Estimates, from a fitted model

# ML-estimated lattice parameter a [Å]; ML-estimated formation enthalpy [eV/atom]
AuCuHo₄ (F4̄3m): 9.39 -0.46
Al₃Yb₀.₂₆Hf₀.₇₄ (Pm3̄m): 4.734 -0.39
Mn1.7385Fe0.0915Cu0.92Al1.25 (Fm-3m): 6.36 -0.19
Ta₁₂Nd (I4/mmm): 9.21 0.01
CrRb₂K₃O₈ (P3̄m1): 7.34 -1.5
TmHCl (P4/nmm): 3.761 -1.6
Sn₂Ag₃Ge₃As₆ (I4̄3m): 10.13 -0.07
Pb₀.₉₅Cd₀.₀₅Te (Fm3̄m): 6.62 -0.36